Surrogate-model predictions

[ML-HSE] C (Fd-3m), Sn on C's site next to interstitial Na: E_bind (isolated defects minus complex) for Sn_C[0] + Na_i[1+] + 2 e⁻ ⇌ (Sn_C-Na_i)[1-] = 0.46 eV
[estimated HSE] calcium fluoride (CaF2) (Fm-3m, #225), Sr–N complex (Sr_Ca–N_F) (remark: shallow levels aren't counted): trap level Et − Ev (2+/1+) = 2.25 eV
[estimated HSE] zinc-blende SiGe (F-43m), Ru on Si's site next to interstitial Li, an ordered alloy (remark: shallow levels aren't counted): trap level Et − Ev (2+/1+) = 0.12 eV
[ML-HSE] ZrSiO4 (I41/amd, #141), Ti–Ge complex (Ti_Si–Ge_Zr): E_bind (isolated defects minus complex) for Fermi energy at the valence band edge = 0.32 eV